Estimates, from a fitted model

Columns: ML-estimated atomic volume [Å³]; ML-estimated energy of formation [eV per atom]
Cl20Sr31 (space group I4/mcm, no. 140) 35.1 -1.7
V2MnSr2O8 (space group P2_1/c, no. 14) 14.42 -2.8
Ag3CeLi2Te4 26.0 -0.8
PrNaP4O12 12.99 -2.8
P5H8SeN2O4 12.63 -0.75
La2InHo 31.7 -0.38
LiMg0.3Hf0.7SnAu 18.11 -0.51
TlMgH4SeO6F (space group P21/m) 11.85 -1.4
KNaH2WO5 13.73 -1.9
CaBa2P2O8 13.90 -3.3
CuF 13.38 -1.2
KGe4O3N2H4Cl 15.50 -0.9
ReMnK3Cl9 26.3 -1.7
Na2Sb3H27N8 11.85 -0.21
LiCu3Hf4O12 10.94 -2.7
Pt2TlSe2 22.1 -0.32
N2IO 22.2 0.27
FeH6Ti4O6 8.25 -1.8
Ni5Ho2Ge5 15.47 -0.63
Hg3Li2S4 (space group C2/c, no. 15) 21.3 -0.64
LaGe2Rh2 18.39 -0.9
CuGa2CaO5 11.55 -2.2
Sb3Cl7 28.9 -0.9
CdCaHAsO5 12.31 -2.0
C11H24Cl2O4 (space group P1, no. 1) 8.92 -0.32
CaP 24.3 -1.2
Ni2H4C6IN5 13.56 0.13
Tl2SiCu2S4 21.4 -0.51
Tl4P2SeS8 26.2 -0.39
RbBa4WBr5O5 25.8 -2.6
CoV2Na2H2O6 (space group Pnma, no. 62) 10.56 -2.0
Cu2RhH7PbO9 9.56 -1.0